At the ML-r2SCAN, quasi-harmonic to first order level, Y6InGaNi16 [R3m] shows a r2SCAN-calculated average linear thermal expansivity at T = 300 K of 12.5 ppm/°C.

At the ML-r2SCAN level, amorphous SiO2/HfO2 with an oxide layer of 75% Be and 25% In (remark: a learned potential made the glass; this method failed a lab check; the HfO2 is largely crystalline) shows a gate threshold voltage shift of 0.057 V.